compound; space group; system; theory; remark; result
B4P2O9; Pbam; -; ML-r2SCAN; -; stiffness matrix element C66 27.4 GPa
Ba3Al4Zn4; Immm; -; ML-r2SCAN; -; optical dielectric constant (imaginary part, 633 nm) 16.0
Sc10In6Fe2Sn; P4/mmm; -; ML-r2SCAN; -; N(E_F) 0.61 per eV per atom
Mg2Nb7Ga3Ni10; I-4; -; ML-r2SCAN; -; reflectance (λ = 633 nm) 54.8 %
AsP3O6; P21/c; -; ML-r2SCAN+rVV10; -; cohesion energy 5.04 eV/atom
PbS; Fm-3m; O on S's site, in the growth that favours it most; ML-r2SCAN+rVV10 with HSE06 band edges; further charges may be stable; defect formation energy of the 0 charge state for E_F at the valence band edge 0.73 eV
CrCu9Ir2; P4/mmm; -; ML-r2SCAN; -; current spin polarisation P 8 %
TeSnS3; Pnma; -; ML-r2SCAN and r2SCAN+rVV10; -; highest polar LO phonon frequency 333 cm⁻¹